Cu7Se4 [Pnma] by ML-r2SCAN → electronic DOS at the Fermi energy 0.411 per eV per atom
tetragonal Ir4Pt5Ga [#123] by ML-r2SCAN → −Re(ε)/Im(ε) at a wavelength of 633 nm 0.74
trigonal BaSbBO6 [#149] by ML-r2SCAN → vibrational free energy at 50 K 81.6 meV/atom
hexagonal Ga4MnS3 [#186], temp. 300 K by ML-r2SCAN+rVV10 → wave-like tunneling share of κ_L in percent 1.3